All values below are estimates from a machine-learned model of what the named method would give, not calculations or measurements. Some random noise has been added.

The minimum segregation energy (interface minus semiconductor interior, at the most favourable site) for Se occupying one Ge site at the Ge(111) face beneath a layer of Gd3Si5 (AlB2 type with ordered vacancies) (remark: an idealized interface), according to surrogate r2SCAN, is -2.8 eV.
The surrogate r2SCAN functional places the segregation energy (energy change on moving the dopant from inside the semiconductor to its most stable interface site) for an interface between amorphous Sc0.9Si0.1O1.55 and Ge(001) containing a single In atom replacing Ge (remark: an idealized interface; a learned potential made the glass) at -0.05 eV.
The entry for Sc on the Cu sublattice and a single Si atom replacing O side by side in cuprite Cu2O (remark: all defects neutral) records the surrogate HSE06 pair binding energy as 0.8 eV.
In the case of the nearest-neighbour pair of Re on the Ge sublattice and the H interstitial in SiGe, the binding energy (energy released when two neutral defects form a neutral pair) from surrogate HSE06 is 2.5 eV.
[surrogate r2SCAN] The segregation energy per atom (most stable interface position minus a position inside the semiconductor) for the Be_Si substitutional defect in the interfacial region of PdGe (MnP type)/Si(111) (remark: an idealized interface) is -2.07 eV.
The surrogate HSE06 data give the pair stabilization energy (energy saved by combining two neutral defects into a neutral complex) for a defect pair in Cu2O (Pn-3m) with Te at a site normally held by O next to the O_i defect as about -0.01 eV.
If you need the neutral-state binding energy for a complex of the Bi_Se substitutional defect and the P-on-Mo substitution at nearest-neighbour separation in monolayer MoSe2, surrogate HSE06 gives 1.3 eV.
Our surrogate r2SCAN estimate of the relaxed work of separation (cost per unit area of detaching the film, with the impurity on the more favourable face) for the TiN(001)/rhenium diboride-type ReB2(11-20) boundary decorated with 6.2 F atoms per square nanometre (remark: not checked against measurements) is 0.5 J/m2.
For the Co(0001)/wolframite-type MgWO4(010) boundary decorated with H at a dose of 5.8e14 cm^-2 (remark: not checked against measurements), the relaxed work of separation expected from surrogate r2SCAN is 0.5 J/m2.
Surrogate r2SCAN interfacial segregation energy for interstitial Li at the junction of ScRh3 and Si(001) (remark: an idealized interface): -0.68 eV.
When the Ni(001)/N-ended ε-TaN-type TaN(11-21) boundary decorated with O at a coverage of 2/3 ML (remark: not checked against measurements) is treated with surrogate r2SCAN, the work of separation (relaxed, with the impurity staying on whichever surface gives the lower energy) is about 0.77 J/m².
For a system consisting of the first-neighbour pair formed by Nb occupying one Ge site and an interstitial F atom in SiGe, ordered as zinc blende (the real alloy is random), the surrogate HSE06 pairing energy (isolated neutral defects minus neutral pair, positive if bound) is 2.4 eV.
Using surrogate HSE06, we find that the attachment energy (one extra neutral interstitial joining a neutral cluster, positive if bound) for a single S interstitial trapped by a single MgV defect in germanium is 3.2 eV.
The predicted interfacial segregation energy for Sn at a site normally held by Si at the interface of Si(111) with an overlayer of Lu (remark: an idealized interface), using surrogate r2SCAN, is -0.7 eV.
For the interface between Ru(0001) and MoN(10-10) (δ-MoN structure) containing C at 3/4 monolayer coverage (remark: not checked against measurements), the relaxed work of separation (cost per unit area of detaching the film, with the impurity on the more favourable face) expected from surrogate r2SCAN is 2.21 J/m².
In the surrogate r2SCAN description of the Pt (fcc)/SiGe(110) interface with the Al_i defect (remark: an idealized interface), the dopant segregation energy is -3.95 eV.
Estimated binding energy (separated minus paired, all defects neutral) for P substituting for Se immediately neighbouring one N atom in place of a host Se atom in bulk 2H-WSe2 (surrogate HSE06): 0.2 eV.
